Learned estimates of DFT results (not calculations).

We ran ML-r2SCAN on Ba3Sc2O5Cl2 (I4/mmm) and found that its average electron effective mass is 0.79 m0.
We ran ML-r2SCAN on BaPd(AsO4)2 (R-3) and found that its average electron effective mass is 7.4 m0.